Properties predicted by machine learning for possibly hypothetical materials.

Sm3ScBe [Cmcm] | ML-PBEsol | incompressibility: 43.1 GPa
Pt(001) on Ta-ended TaN(0001) (tungsten carbide structure) | ML-r2SCAN+rVV10 (remark: this method failed a lab check) | ideal work of separation: 6.49 J/m²
C10H15AuClOP [P-1] | ML-r2SCAN+rVV10 | electron band mass: 3.9 m0
CaSnGe [Cmcm] | ML-r2SCAN+rVV10 | G: 27.5 GPa
amorphous Ti-Zr-Ca-Sr-O (cation ratio Ti:Zr:Ca:Sr = 33:27:22:18) | ML-r2SCAN (remark: a learned potential made the glass) | static relative permittivity: 18.6
amorphous Ni-P (11 at.% P, balance Ni) | ML-r2SCAN (remark: a learned potential made the glass) | density: 8.59 g/cm³
AlGaZnTe4 [I-4], (102) facet | ML-r2SCAN+rVV10 | surface energy γ: 0.53 J/m²
Ta [Im-3m], dilute Ir solute | ML-r2SCAN | impurity solution energy relative to its pure element: -1.91 eV
PtBa3S2 [Immm], (103) facet, from the bulk band edges | ML-r2SCAN | VBM depth below vacuum: 4.35 eV
Tl in Au at 900 K | ML-r2SCAN | grain boundary segregation free energy: -0.36 eV
amorphous Hf53In36As11 oxide | ML-r2SCAN (remark: a learned potential made the glass) | static relative permittivity: 16.9
Al3Pt2Sc2Ge [Cm] | ML-r2SCAN | Drude plasma frequency: 3.51 eV